{"formula": "Pd30In4As", "sg": "C2/m, #12", "xc": "ML-DFT (r2SCAN)", "formation energy [eV/atom]": -0.26}
{"formula": "CaCoRu", "sg": "Imma, #74", "xc": "ML-DFT (r2SCAN)", "formation energy [eV/atom]": 0.08}